Estimates, from a fitted model

For each compound: ML-estimated band gap [eV]; ML-estimated total thermal conductivity [W m⁻¹ K⁻¹]; ML-estimated electronic dielectric constant
Hg₅Ga₁.₉₅Al₀.₀₅Te₈, 0.61, 0.77, 11
RbSmCdTe₃, 1.75, 0.76, 6.5
La0.98Ce0.02CrO3 (Pnma), 2.99, 4.81, 5.2
KBiAl₂O₅, 3.75, 2.20, 3.3
Sr2SmSbO6, 4.01, 2.37, 3.7
Ta₇Zn₀.₁₂Cu₂.₈₈O₁₉ (P6₃/m), 2.62, 3.30, 5.3
Cu2Si0.12Sn0.88S3, 1.22, 1.96, 9
Pd₀.₉₇₅Mn₁.₀₅Se₀.₀₂₉₂Te₀.₉₄₅₇, 1.04, 1.64, 12
LiFe₀.₀₈Mn₀.₉₂Sb, 0.70, 3.87, 11
KCu3Bi2S5 (Cmcm), 0.99, 0.52, 10
La₃CoGaO₇, 2.75, 2.14, 4.1
La0.8Ba3.2Sb3 (I-43d), 0.57, 0.76, 11
LaVSe₂O₈, 2.79, 1.43, 4.5
In₁.₁₉₇₉Ga₀.₀₁₂₁Te₂, 1.07, 0.77, 9
Rb₇Cr₄Se₈, 1.65, 1.02, 4.4
La₆WSe₁₂, 1.17, 0.92, 9
Ca₃S₃ClO₈, 5.72, 2.31, 2.9
Bi₃PS₅Br₂, 1.70, 0.66, 8
Rb₂Zn₃(SiS₄)₂, 3.94, 1.23, 4.2
In2GeS3, 1.59, 1.23, 9
CuGa₀.₅₅Cr₀.₄₅O₂, 2.93, 4.20, 5.3
CuBiSBr₂, 1.13, 0.73, 8
Ba₂Ni₀.₉₇Mg₀.₀₃WO₆, 3.23, 3.59, 4.5
K₂SrGeS₄, 3.76, 1.32, 4.0
CdBrCl, 5.03, 1.28, 3.6
Cu₀.₉₆Ni₀.₀₄Mg₂InSe₄, 1.80, 2.56, 5.7
Cu₀.₉₉Zn₀.₀₁CrO₂, 3.16, 4.96, 6.0
K₀.₉Cs₀.₁H (Fm-3m), 4.86, 2.94, 2.6
CsNb3(SeO6)2, 3.48, 1.57, 4.3
Cd₀.₉₇Ni₀.₀₃S, 2.47, 7.8, 5.3
Cd₃S₂I₂, 2.61, 0.77, 5.3
Cu₁.₅₉₂Ag₀.₃₉₈Zn₁.₀₃Sn₀.₉₉Se₄, 0.99, 1.86, 9